At the ML-r2SCAN level, La2GaSi3Pt6 (P63/mcm) shows a bulk elastic modulus of 155 GPa.
At the ML-HSE06 level, a N_O center in MgPt3O6 (Cmmm, No. 65) (remark: further charges may be stable) shows an acceptor ionization energy (-1/0) of 0.3 eV.